Neural-network predictions (not simulated directly).

[ML-DFT-r2SCAN] CrPd5Ag2 (I4/mmm): bulk modulus = 151 GPa